# Estimates from a network trained on simulations for materials that may not exist

According to ML-r2SCAN+rVV10, amorphous Si86B6Mo6Nb2 oxide (remark: a learned potential made the glass) has a ΔEf of -2.9 eV/atom. According to ML-r2SCAN+rVV10, In–C–N–H glass (79 at.% In, 5 at.% C, 3 at.% N and 13 at.% H, 2.339 g/cm3) (remark: a learned potential made the glass) has a ΔEf of 0.1 eV/atom. At the ML-r2SCAN+rVV10 level, AlZrOx glass (Al:Zr = 94:6) (remark: a learned potential made the glass) shows a ΔEf of -3.3 eV/atom. According to ML-r2SCAN+rVV10, Ti0.66Nb0.19Ga0.13Al0.02Ox glass (remark: a learned potential made the glass) has a ΔEf of -3.1 eV/atom.